Surrogate-model predictions for possibly hypothetical materials:

BaMo₂P₃O₁₂ (Cc) by ML-HSE06, on the structure from r2SCAN+U -> clamped-ion dielectric permittivity ε(∞) 3.35